Machine-learning estimates, not calculations

Crystal  Space group  Case  Method  Binding energy of the complex (neutral defects, energy released on pairing) [eV]
β-Ga2O3  C2/m  C substituting for O paired with Fe substituting for Ga  surrogate HSE06  0.02